Estimates, from a fitted model

For each compound: ML-estimated θ_D [K]; ML-estimated Young's modulus [GPa]; ML-estimated melting point [K]
Fe0.97Ga0.03 (Im-3m) | 457 202 1677
trisilver phosphide | 203 71 953
B0.88Zr0.12 | 829 324 2488
PrAl2Si2 (I4/mmm) | 373 104 1427
Nb0.72Ru1.28 | 371 245 2188
CdPdP | 229 95 1101
HoSnO3 | 346 127 1800
BaBPt | 201 75 1564
GaRu3 | 348 216 1778
SeNaK4 | 139 7.2 623
ScTaSi2Pd2 | 394 234 1873
Li3CeAs2 | 350 91 1470
Zr2HfPH9N2O5 | 413 85 965
CaCu0.97Fe0.03Sn | 288 84 1202
La5SePb3 | 171 67 1709
B2LaPd2 | 290 139 1629